Learned estimates of DFT results for known or invented materials (not calculations)

When the (1 2 1) surface plane of orthorhombic La3SbAs (Pnma) is calculated with ML-r2SCAN+rVV10, the work function is 3.0 eV.
We ran ML-r2SCAN meta-GGA on the (0 1 0) surface plane of orthorhombic manganese ditelluride (Pnnm) and found that its work function is 4.9 eV.